# Neural-network predictions for possibly hypothetical materials

ML-r²SCAN predicts that Sc2NiRhAl4 (Amm2, orthorhombic) has a σ_abs/V for a small spherical nanoparticle in water at λ = 400–700 nm of 17.9 μm²/μm³.

ML-r²SCAN with HSE06's shift gives amorphous In45Mg30Zn25 oxide (remark: a learned potential made the glass; this method failed a lab check) a refractive index (633 nm) of 2.023.